These calculated values have been blurred a little, so none is exact

monoclinic HfO₂, Sc–Cu complex (Sc_Hf–Cuᵢ) by approximate HSE06 => binding energy (positive if they attract) (Sc_Hf(-1) + Cu_i(+1) → Sc_Hf–Cu_i(0)) 0.41 eV
4H-SiC [P6₃mc], Be–P complex (Be_Si–P_Si) by approximate HSE06 => binding energy (positive if they attract) (Be_Si(-1) + P_Si(+1) → Be_Si–P_Si(0)) 0.66 eV